Surrogate-model predictions

We ran ML-HSE06 on a missing N atom next to Sr substituting for Ga (v_N–Sr_Ga) in GaN and found that its binding energy (positive if they attract) (Fermi level at mid-gap) is 1.68 eV.